Estimated by a model fitted to DFT

Crystal & Functional & Remark & Work of separation [J/m²] \\
\hline
ScAlN2(110) [wurtzite (10-10)]/RbGeI3(110) & estimated r²SCAN+rVV10 & - & 1.15 \\
NbAu2(10-10)/BaHBr(001) & estimated r²SCAN+rVV10 & this method failed a lab check: work of separation & 1 \\
HoAs(100)/WN(0001) & estimated r²SCAN+rVV10 & - & 3.02 \\
Fm-3m Co2FeAl(100) on P6/mmm NbB2(10-11) & estimated r²SCAN+rVV10 & - & 4.31 \\
Fm-3m Ag(110) on Cmcm V2B3(111) & estimated r²SCAN+rVV10 & - & 2.27 \\
Ga(001)/BaO(100) & estimated r²SCAN+rVV10 & this method failed a lab check: work of separation & 0.82 \\
β-W(100)/Nd2O3(01-11) & estimated r²SCAN+rVV10 & this method failed a lab check: work of separation & 2.11 \\
Cu2HgGeS4(001)/Ca3Ti2O7(100) & estimated r²SCAN+rVV10 & - & 0.87 \\
I4/m Zr5Te4(110) on Fm-3m LiI(100) & estimated r²SCAN+rVV10 & this method failed a lab check: work of separation & 0.42 \\
Ti(0001)/TaGe2(10-11) & estimated r²SCAN+rVV10 & - & 4.01 \\
P-4m2 InGaAs2(112) [zincblende (110)] on Fm-3m SrCl2(110) & estimated r²SCAN+rVV10 & - & 0.33 \\
CdZnTe2(100) [zincblende (110)]/K2UO4(001) & estimated r²SCAN+rVV10 & - & 0.25 \\
P41212 SiO2(101) on P42/mnm MnF2(100) & estimated r²SCAN+rVV10 & - & 1.83 \\
TaRu(101)/Ga2Se3(010) & estimated r²SCAN+rVV10 & this method failed a lab check: work of separation & 2.15 \\
PtTe(0001)/BaS3(001) & estimated r²SCAN+rVV10 & this method failed a lab check: work of separation & 0.27 \\
ScVO4(101)/SrHfO3(001) & estimated r²SCAN+rVV10 & - & 1.63 \\
CoGe(001)/Ba2CaWO6(110) & estimated r²SCAN+rVV10 & this method failed a lab check: work of separation & 1.7 \\
AgBr(100)/GaSb(100) & estimated r²SCAN+rVV10 & - & 0.67 \\
Ru(0001) on GaN(11−20) (wurtzite structure) & estimated r²SCAN+rVV10 & this method failed its lab check & 2.53 \\
RbGeI3(110)/K3OI(110) & estimated r²SCAN+rVV10 & - & 0.22 \\
Os(0001) on top of C(111) (diamond type) & estimated r²SCAN+rVV10 & this method failed its lab check & 2.68 \\
Al(100)/YNi2(100) & estimated r²SCAN+rVV10 & - & 3.57 \\
ZrIr3(111)/Li3Sb(111) & estimated r²SCAN+rVV10 & this method failed a lab check: work of separation & 1.79 \\
MgWO4(010)/LiI(100) & estimated r²SCAN+rVV10 & - & 0.28 \\
NiSi2(110)/YAlO3(100) & estimated r²SCAN+rVV10 & this method failed a lab check: work of separation & 1.39 \\
PaN(100)/bcc W(110) & estimated r²SCAN+rVV10 & - & 3.25 \\
Ti5Si3(10-11)/TbPO4(100) & estimated r²SCAN+rVV10 & this method failed a lab check: work of separation & 1.47 \\
K(110) on top of C49-structured HfSi2(111) & estimated r²SCAN+rVV10 & this method has passed no lab check, and failed one on pairs that react & 1.11 \\
Pd(100)/SiO2(110) (I-42d) & estimated r²SCAN+rVV10 & this method failed a lab check: work of separation & 1.6 \\
Cu(110)/NaBr(100) & estimated r²SCAN+rVV10 & this method failed a lab check: work of separation & 0.46 \\
ScPt3(110)/Sr2PdO3(001) & estimated r²SCAN+rVV10 & this method failed a lab check: work of separation & 1.75 \\
TiC(100)/HfPdSn(100) & estimated r²SCAN+rVV10 & this method failed a lab check: work of separation & 2.43 \\